Rough figures, taken from calculations and perturbed at random

Formula & Symmetry & Case & Theory & Remark & Result \\
\hline
BAs & - & vacancy-mediated Be_B (V_B partner) carrying total charge -4, zinc-blende & approximate r2SCAN & The guest and the vacancy have formal charges of one sign, so they may repel, and be kept together only by the definition; In r2SCAN a form with the empty site further from the guest, or the host further rearranged, lies up to 0.3 eV below the lowest compact form; The r2SCAN search in 216 sites also met a path whose top is at only about 3.1 eV & activation energy for migration (in all three dimensions) 3.74 eV \\
wurtzite AlN & - & zirconium atom occupying an aluminum site beside substitutional carbon on the nitrogen sublattice & approximate HSE06 & C_N–Zr_Al(+4) may not be converged; C_N(+5) may not be converged & binding energy when E_F lies at the valence band's top -1.05 eV \\
polar orthorhombic HfO2 & - & nearest-neighbor pair of substitutional Si on the Hf sublattice and an Al atom occupying a Hf site & approximate HSE06 & - & 0/-1 ionization level above the VBM 1.04 eV \\
wurtzite ZnO & - & Si substituting Zn and migrating via a Zn vacancy in the 0 charge state & approximate r2SCAN & - & migration enthalpy (within the (0 0 1) plane) 3.07 eV \\
bixbyite Sc2O3 & - & N on O's site next to a vacancy of Sc & approximate HSE06 & - & complex binding energy for total charge +1 5.24 eV \\
zinc-blende GaP & - & single O atom replacing P in the first coordination shell of substitutional Te on the P site & approximate HSE06 & the host may rearrange around O_P–Te_P(0) & transition level for +2/0 relative to the VBM 0.71 eV \\
θ-Al2O3 & C2/m & Mg at an Al site beside substitutional Mg on the Al sublattice & approximate HSE06 & - & pair binding energy at total charge 0 -0.04 eV \\
BN & - & Ca interstitial, q = +2, zinc-blende & approximate r2SCAN & In r2SCAN a form with the displaced host atom further from the guest, or the host further rearranged, lies up to 0.3 eV below the lowest compact form & migration barrier (in all three dimensions) 2.4 eV \\
4H-SiC & - & 1NN complex of one P atom in place of a host C atom with S occupying one C site & approximate HSE06 & - & binding energy when E_F lies at mid-gap -1.12 eV \\
α-quartz SiO2 & P3221 & Ge_Si substitutional defect with substitutional S on the O site as its nearest neighbour & approximate HSE06 & - & charge-neutral pair binding energy 0.52 eV \\
HfSiO4 & I41/amd & interstitial P diffusion, zircon-type, charge -1 & approximate HSE06 & - & kinetic barrier to long-range diffusion (along [0 0 1]) 1.24 eV \\
AlAs & F-43m & Co interstitial with charge +1, zinc-blende, unpaired electrons: 2 & approximate r2SCAN & - & migration enthalpy (in all three dimensions) 0.37 eV \\
bixbyite In2O3 & - & Mo_In-Zn_In pair & approximate HSE06 & at or just beyond a band edge in HSE06 & +1/0 ionization level above the VBM 2.8 eV \\
HfZrO4 & Pc & nearest-neighbour pair of N at a site normally held by O and Al occupying one Hf site, an ordered alloy & approximate HSE06 & Al_Hf–N_O(+4) has rearranged away from the named sites & CBM-referenced depth of ε(+4/+3) 4.37 eV \\
anatase TiO$_{2}$ & - & migration of the vanadium interstitial, charge state +5 & approximate r2SCAN meta-GGA & - & ΔE$_{m}$ for 3D migration 1.48 eV \\
β-Si3N4 & - & B on Si's site next to a vacancy of N & approximate HSE06 & - & binding energy (attraction positive) for B_Si(-1) + v_N(+3) → B_Si–v_N(+2) 4.16 eV \\
alpha-quartz GeO2 & - & Y on Ge's site & approximate HSE06 & Y_Ge can rearrange into a lower defect; the host may rearrange around Y_Ge(+1) & transition level above valence band (+1/0) 0.89 eV \\
bixbyite Y2O3 & - & Hf_Y-Si_Y complex & approximate HSE06 & - & binding energy (positive if they attract) (Hf_Y(-1) + Si_Y(-1) → Hf_Y–Si_Y(-2)) 0.45 eV \\
LaAlO3 & R-3c & migration of interstitial In, rhombohedral, charge +3 & approximate r2SCAN & The lowest form distorts the whole of the smaller supercell, so paths through it had only the larger one's lighter search & kinetic barrier to long-range diffusion (in all three dimensions) 1.09 eV \\
zinc-blende ZnTe & - & vacancy of Te next to interstitial H & approximate HSE06 & v_Te–H_i can rearrange into a lower defect; v_Te can rearrange into a lower defect & energy lowering upon pairing, v_Te(0) + H_i(+1) → v_Te–H_i(+1) 1.61 eV \\
orthorhombic Si2N2O & - & C on N's site next to interstitial H & approximate HSE06 & C_N–H_i(-2) is lower with its parts further apart & binding energy for E_F pinned at the conduction band's bottom -0.79 eV \\
fluorite CaF2 & - & V_F-V_F complex & approximate HSE06 & - & pair binding energy for a Fermi level at the conduction band's bottom -0.88 eV \\
zinc-blende GaSb & - & Te substituting for Sb next to a missing Sb atom & approximate HSE06 & the host may rearrange around Te_Sb–v_Sb(+2); Te_Sb–v_Sb can rearrange into a lower defect; v_Sb can rearrange into a lower defect & defect-pair binding energy for Te_Sb(+1) + v_Sb(+1) → Te_Sb–v_Sb(+2) -0.52 eV \\
silicon & - & complex of a Bi atom occupying a Si site and an extra, interstitial Si atom & approximate HSE06 & - & E_B (neutral) 0.07 eV \\
zinc-blende InP & - & interstitial hydrogen beside nitrogen replacing a phosphorus atom & approximate HSE06 & - & binding energy (attraction positive) for N_P(0) + H_i(+1) + e⁻ → N_P–H_i(0) 1.5 eV \\
LiTaO3 & R3c & Ge_int in the +4 charge state, rhombohedral & approximate HSE06 & - & hopping barrier for long-range diffusion (in all three dimensions) 2.97 eV \\
C & Fd-3m & N on C's site next to S on C's site & approximate HSE06 & - & binding energy, neutral complex from neutral partners 3.03 eV \\
germanium & - & Sn_Ge-O_i pair & approximate HSE06 & - & binding energy (positive if they attract) (Fermi level at the valence band's top) -0.22 eV \\
wurtzite GaN & - & 1NN complex of the Cd-on-Ga substitution with P substituting for N & approximate HSE06 & Cd_Ga–P_N can rearrange into a lower defect & ε(0/-1) measured down from the conduction band edge 2.27 eV \\
β-Ga2O3 & C2/m & Zn at a site normally held by Ga in the first coordination shell of substitutional Li on the Ga site & approximate HSE06 & the host may rearrange around Li_Ga–Zn_Ga(+1) & +1/0 charge-state transition energy above the VBM 1.2 eV \\
rutile SnO2 & - & nearest-neighbor pair of a Zn_Sn substitution and Sb on the Sn site & approximate HSE06 & - & energy of the 0/-1 transition above the valence band top 0.71 eV \\
tetragonal SrTiO3 & - & Na_Sr-Na_Sr complex & approximate HSE06 & sensitive to the host's soft mode; the perfect host can distort, which the reference lacks; the host may rearrange around Na_Sr–Na_Sr(0) & 0/-2 thermodynamic level (from VBM) 0.97 eV \\